Output of a DFT surrogate for possibly hypothetical materials.

Calculations on TlInP$_2$Se$_6$ (Pm) with ML-HSE06 yield an estimated band gap of 1.9 eV.
Calculations on La2TiSiS4O3 (P-1) with ML-DD-RSH-CAM yield an estimated band gap of 2.8 eV.
Calculations on Mg3Ti2SiPo3Os3 (Cmcm) with ML-HSE06 yield an estimated band gap of 0.2 eV.
With ML-HSE06, we obtain for Rb2Ba24Sb15AsBr8 (Pc) an estimated band gap of 1.2 eV.